These calculated values have been blurred a little, so none is exact

polar orthorhombic HfO2 (Pca21), nearest-neighbour configuration of substitutional Sc on the Hf site and Al on the Hf sublattice by approximate HSE06 → complex binding energy, Al_Hf(-1) + Sc_Hf(-1) → Al_Hf–Sc_Hf(-2) -0.31 eV
wurtzite AlN (P63mc), nearest-neighbor pair of a missing aluminum atom and scandium in place of one aluminum atom by approximate HSE06 (remark: Sc_Al–v_Al can rearrange into a lower defect; v_Al can rearrange into a lower defect) → binding energy (positive if they attract) (Sc_Al(0) + v_Al(-1) → Sc_Al–v_Al(-1)) 0.08 eV